Surrogate-model predictions

Q: What does estimated HSE06 give for Te on O moving with a neighbouring V_O in the 0 charge state in monoclinic HfO2?
A: The hopping barrier for long-range diffusion is 3.51 eV.

Q: What does surrogate HSE06 give for a nearest-neighbor pair of an extra, interstitial K atom and Zn in place of one C atom in 3C-SiC (remark: shallow levels aren't counted)?
A: The +1/0 ionization level above the VBM is 0.67 eV.